Estimates for ideal, clean interfaces

ML-r2SCAN+rVV10 run on Fd-3m TiW(111) [bcc (111)] on Fm-3m K2PtCl6(111) (remark: this method failed a lab check: work of separation) finished: work of separation = 1.91 J/m²
ML-r2SCAN+rVV10 run on Pnma Mg2SiO4(100) on Pmn21 Cu2CdSiS4(110) finished: work of separation = 0.64 J/m²
ML-r2SCAN+rVV10 run on ZnSiAs2 (110) grown on GdScO3 (100) finished: work of separation = 1.51 J/m²
ML-r2SCAN+rVV10 run on Pnma ZrPtGe(101) on Pnma Cr3C(011) finished: work of separation = 3.96 J/m²